Estimates, from a fitted model

ML-estimated volume per atom [Å³]
PdBrF: 19.71
CdGa5GeS5Cl3: 23.5
TmGa3B4O12: 9.43
CsAs2Rh2: 23.5
GdSi2 (gadolinium disilicide): 18.61
HgH4C3SCl2 (P-1): 15.10
HoAlAu: 20.3
Mg3Co4Cu3Ge5: 14.27
LuTe0.2H5Se1.8O8: 11.53
AlBiOBr4: 29.7
ScNi12B6: 9.76
K0.5Rb1.5LiSbO4 (P21/m): 16.46
Al2Ga2Cu4Sb8Se11: 25.3
ScTi2In: 19.64
TeTlOF3: 18.13
H17C6BrO6: 8.85
HgSbS2Cl: 24.6
BaNbGaO5: 14.11
BaLa2CaO5: 16.86
Gd6Mo4Al43: 17.66
Ti3Te4H12B2O10: 13.36
SiPd2S6: 21.1
BaMgGe3P4: 23.1
Li2FeGd5O10: 12.99
Rb3Li4SeO3F7: 14.87
AgInGe2Te6: 30.3
CsNaZrSi3H4O11: 12.90
H4C10N3Cl3: 12.92
KCoP: 22.7
Gd3OPb: 23.2
Li6Al2ClO7F3: 10.13
GaSe5: 27.2